| formula | functional | remark | valence offset (film less substrate) [eV] |
|---|---|---|---|
| Pnma NdScO3(100) on R-3m KLaTe2(10-11) | ML-r2SCAN+rVV10 with HSE06 band edges | 4f levels left out | -2.35 |